Estimates from a network trained on simulations for possibly hypothetical materials

[ML-HSE] C10H10O6 [P-1, triclinic]: estimated band gap = 4.01 eV
[ML-HSE] HfAg2Rb2Se4 [P4_2/mcm, tetragonal]: estimated band gap = 2.61 eV
[ML-HSE] In2KI3 [I4/mmm, tetragonal]: estimated band gap = 2.11 eV
[ML-HSE] Al2Mn2CaN4 [Cm, monoclinic]: estimated band gap = 2.10 eV
[ML-HSE] InCs2BTe5 [P1, triclinic]: estimated band gap = 1.88 eV
[ML-HSE] FeGa2BeSrTe6 [P-4m2, tetragonal]: estimated band gap = 1.17 eV
[ML-HSE] BaNiC2 [C2/c]: estimated band gap = 0.83 eV
[ML-HSE] Zn4Te3Se [P-3]: estimated band gap = 1.91 eV
[ML-GW (G₀W₀@r²SCAN)] AgCO3 [C2/c, monoclinic]: estimated band gap = 1.43 eV
[ML-HSE] Mn2Na2Se3 [C2/c, monoclinic]: estimated band gap = 3.05 eV
[ML-HSE] As12H8AgN8NiO4 [C2/c]: estimated band gap = 1.79 eV
[ML-HSE] NbSb3 [Cmcm, orthorhombic]: estimated band gap = 0.00 eV
[ML-HSE] UCeK2Se4 [P2/m, monoclinic]: estimated band gap = 1.20 eV
[ML-G0W0 with spin-orbit coupling] ScYTe3 [P2_1/m, monoclinic]: estimated band gap = 1.19 eV
[ML-HSE] BeMgSi2N4 [I-4, tetragonal]: estimated band gap = 4.70 eV
[ML-HSEsol] TiNa3CsSe4 [P-43m, cubic]: estimated band gap = 3.35 eV
[ML-HSE] TaHfO3 [Pm-3m, cubic]: estimated band gap = 0.00 eV
[ML-G0W0 with spin-orbit coupling] BiGa2CaCs3Sb [P2_13, cubic]: estimated band gap = 1.51 eV
[ML-HSE] Fe6Sb2Te4S15 [P-3m1, trigonal]: estimated band gap = 0.00 eV
[ML-HSE] Cs4NbTe2S10 [P-1]: estimated band gap = 2.01 eV
[ML-HSE06+D3] CoOHS [Cmc2_1, orthorhombic]: estimated band gap = 2.88 eV
[ML-HSE] N8S14F2O5 [P6_3, hexagonal]: estimated band gap = 3.24 eV
[ML-HSE] C16H22Br2As2 [P-1, triclinic]: estimated band gap = 3.97 eV
[ML-HSE] TiSr4N4 [P-1, triclinic]: estimated band gap = 2.01 eV